crystal & functional & remark & work per unit area to separate the interface into two free surfaces [J/m2] \\
\hline
hexagonal WS2 (0001)/cubic BaSnO3 (110) junction, fit 2 & ML-r²SCAN+rVV10 & this method failed a lab check & 0.33 \\
cubic RuS2 (100)/tetragonal BaHfN2 (001) junction, fit 2 & ML-r²SCAN+rVV10 & this method failed a lab check & 0.69 \\
monoclinic Bi2Se3O10 (11-1)/cubic PtIn2 (110) junction & ML-r²SCAN+rVV10 & this method failed a lab check & 0.68 \\
I41/amd TiO2(112) on Fm-3m BaS(100) & ML-r²SCAN+rVV10 & this method failed a lab check & 0.49 \\
rhombohedral Sb2TeSe2 (0001)/cubic SiGe (110) junction & ML-r²SCAN+rVV10 & this method failed a lab check & 0.61 \\
hexagonal K3As (10-10)/tetragonal MgAs4 (100) junction & ML-r²SCAN+rVV10 & this method failed a lab check & 0.82 \\
tetragonal InBi (001)/hexagonal GaN (10-10) junction & ML-r²SCAN+rVV10 & this method failed a lab check & 0.73 \\
hexagonal SrPd5 (10-10)/cubic YAg (111) junction & ML-r²SCAN+rVV10 & this method failed a lab check & 4.21 \\
P-3m1 SrMg2Sb2(0001) on P-3m1 SnSe2(0001) & ML-r²SCAN+rVV10 & this method failed a lab check & 0.56 \\
orthorhombic NiSb2 (010)/cubic Au (100) junction, fit 2 & ML-r²SCAN+rVV10 & this method failed a lab check & 1.69 \\
tetragonal TiSb2 (101)/triclinic HfZrO4 (101) [baddeleyite (-101)] junction & ML-r²SCAN+rVV10 & this method failed a lab check & 1.15 \\
tetragonal WSi2 (101)/monoclinic MoTe2 (001) junction & ML-r²SCAN+rVV10 & this method failed a lab check & 0.69 \\